Rough figures, taken from calculations and perturbed at random.

The complex binding energy for neutral defects (positive = bound) that approximate HSE assigns to a defect pair of a vacant phosphorus site and a sulfur atom occupying a phosphorus lattice site in ZB InP (remark: the host may rearrange around S_P–v_P(0)) is 0.88 eV.
Q: What is the approximate HSE complex binding energy for neutral defects (positive = bound) for a defect pair of a fluorine self-interstitial and an oxygen atom occupying a fluorine lattice site in CaF2 (Fm-3m)? A: 2.26 eV.
Modelling a defect pair of a carbon vacancy and substitutional boron in C (Fd-3m) with approximate HSE, one finds that the complex binding energy for neutral defects (positive = bound) is about 3.1 eV.
For a system consisting of a defect pair of an interstitial lithium atom and an indium atom occupying a gallium lattice site in wurtzite GaN, the approximate HSE complex binding energy for neutral defects (positive = bound) is 0.40 eV.
